Compound & Space group & System & Method & Remark & Result \\
\hline
BeBa$_3$Po$_2$Te$_2$ & Pbca, #61 & - & ML-r²SCAN+rVV10 & - & estimated band gap 1.7 eV \\
amorphous hafnium tantalum aluminum oxide (Hf$_{0.55}$Ta$_{0.37}$Al$_{0.08}$O$_{2.145}$) & - & - & ML-r2SCAN & a learned potential made the glass & static dielectric constant 18 \\
Si2Zr3O10 & Cmmm & - & ML-r2SCAN & - & electronic permittivity by r2SCAN 3.9 \\
La$_5$As$_4$I & Immm, #71 & (010) face & ML-r²SCAN+rVV10 & - & surface energy 0.7 J/m² \\
Bi$_4$As$_2$O$_{11}$ & P-1, #2 & Sn incorporated on the Bi sublattice ($\mathrm{Sn_{Bi}}$), growth conditions most conducive to defect formation & ML-r²SCAN with HSE06 band edges & further charges may be stable & formation energy with Fermi level in mid gap 1.6 eV \\
amorphous HfO$_2$ gate dielectric on InGaP$_2$ & - & - & ML-r²SCAN with hybrid band edges & a learned potential made the glass; this method failed a lab check & electron barrier 2.0 eV \\
CoZn$_2$Y & P-1, #2 & (001) face & ML-r2SCAN & - & work function 3.7 eV \\
amorphous Cu80Si13Zr7 oxide & - & - & ML-r²SCAN+rVV10 & a learned potential made the glass & density 5.1 g/cm³ \\
Rb2TiO3 & P-1 & K on Rb's site & ML-r²SCAN with HSE06 band edges & further charges may be stable & transition level above valence band (0/-1) 5.1 eV \\
HfCa$_{16}$Si$_{15}$O$_{48}$ & P-1, #2 & (121) face & ML-r2SCAN & - & surface energy 1.2 J/m² \\
Pb$_2$Pr$_2$O$_3$Se$_2$ & I4/mmm, #139 & - & ML-r2SCAN & - & mean electron effective mass 0.3 electron masses \\
NbGa3 on AlP(001) & - & - & ML-r²SCAN with HSE06 band edges & this method failed a lab check & electron barrier 0.6 eV \\
ZnO–Al$_{0.1875}$Ga$_{0.8125}$N heterointerface, coherently strained to (0001)-oriented GaN & - & - & ML-HSE06 + SOC & this method failed a lab check & hole barrier from the first layer into the second 0.2 eV \\
Ba9Sr17Pd2Pt6 & R3m & - & ML-r2SCAN & - & bulk modulus 16 GPa \\
amorphous Si-Ni (21 at.% Ni, balance Si, 2.551 g/cc) & - & - & ML-r²SCAN+rVV10 & a learned potential made the glass & Young's modulus 130 GPa \\
Cd$_6$LuLaSe$_6$S$_3$ & Cc, #9 & - & ML-r²SCAN+rVV10 & - & hole mass 1.1 m_e \\